Estimated by a model fitted to DFT

ML-estimated HSE06 run on monoclinic HfO2 (P21/c), complex of Fe at a Hf site and an extra, interstitial O atom finished: energy lowering upon pairing, Fe_Hf(0) + O_i(0) → Fe_Hf–O_i(0) = 0.71 eV
estimated r2SCAN run on quartz-type GeO2, B atom at an interstitial site with charge +3 finished: kinetic barrier to long-range diffusion = 0.85 eV
ML-predicted HSE06 run on 4H-SiC, Al on the C site paired with substitutional Be on the Si sublattice finished: charge-conserving binding energy for Al_C(+1) + Be_Si(-1) → Al_C–Be_Si(0) = 2.76 eV
surrogate r2SCAN run on GaN (P63mc), +3 state of interstitially diffusing Ru, wurtzite finished: migration enthalpy = 2.02 eV
ML-predicted HSE06 run on α-quartz SiO2 (P3221), As_O-V_O complex finished: binding energy (positive if they attract) (As_O(+1) + v_O(0) → As_O–v_O(+1)) = 2.73 eV
ML-predicted HSE06 run on monoclinic ZrO2, diffusing Cr interstitials in charge state +1 finished: kinetic barrier to long-range diffusion = 2.7 eV
ML-predicted HSE06 run on zinc-blende AlAs (F-43m), In_Al-Na_Al complex finished: binding energy (Fermi level at mid-gap) = -0.03 eV
ML-r2SCAN run on Sc2O3, vacancy-mediated S_O (V_O partner) in the +2 charge state, bixbyite finished: migration barrier = 1.98 eV